cubic In₂O₃(100) on a tetragonal CsN₃(112) substrate by ML-r²SCAN+rVV10 (remark: this method failed a lab check) => W_sep 0.98 J m-2
C2/m ZnV2O6(10-1) on P63/mmc MoTe2(0001) by ML-r²SCAN+rVV10 (remark: this method failed a lab check) => W_sep 0.30 J m-2
Fd-3m Co3O4(100) on R3m BaTiO3(11-20) by ML-r²SCAN+rVV10 (remark: this method failed a lab check) => W_sep 2.61 J m-2
cubic CuI(110) on a tetragonal BaTiO₃(100) substrate by ML-r²SCAN+rVV10 (remark: this method failed a lab check) => W_sep 0.35 J m-2
P63/mmc NiSb(10-10) on I-42d AgInTe2(001) by ML-r²SCAN+rVV10 (remark: this method failed a lab check) => W_sep 0.85 J m-2
hexagonal SrPd₅(10-10) on an A-type Sc₂O₃(0001) substrate by ML-r²SCAN+rVV10 (remark: this method failed a lab check) => W_sep 1.06 J m-2
cubic Ar(100) on a cubic Nb₃Sn(100) substrate by ML-r²SCAN+rVV10 (remark: this method failed a lab check) => W_sep 0.27 J m-2
cubic MgRh₂O₄(111) on an orthorhombic Ca₂Sn(101) substrate by ML-r²SCAN+rVV10 (remark: this method failed a lab check) => W_sep 3.45 J m-2
trigonal Si₃N₄(10-10) on a tetragonal ZnSiAs₂(100) substrate by ML-r²SCAN+rVV10 (remark: this method failed a lab check) => W_sep 1.65 J m-2
Fm-3m SrS(100) on Cmcm HfSi2(010) by ML-r²SCAN+rVV10 (remark: this method failed a lab check) => W_sep 1.12 J m-2
Fd-3m MgAl2O4(111) on Fm-3m BaTe(100) by ML-r²SCAN+rVV10 (remark: this method failed a lab check) => W_sep 1.50 J m-2
Cmcm Pd3S(001) on Fm-3m Cu(110), fit 3 by ML-r²SCAN+rVV10 (remark: this method failed a lab check) => W_sep 2.98 J m-2
B1 MgO(100) on a chalcopyrite CuInTe₂(001) substrate, fit 2 by ML-r²SCAN+rVV10 (remark: this method failed a lab check) => W_sep 0.26 J m-2
orthorhombic SrCaSi(001) on a tetragonal MnAl(201) substrate, fit 4 by ML-r²SCAN+rVV10 (remark: this method failed a lab check) => W_sep 1.65 J m-2
cubic NiAl(110) on an orthorhombic ThSe₂(001) substrate by ML-r²SCAN+rVV10 (remark: this method failed a lab check) => W_sep 1.18 J m-2
Im-3m Na(100) on Cc Cu2GeSe3(010) by ML-r²SCAN+rVV10 (remark: this method failed a lab check) => W_sep 1.28 J m-2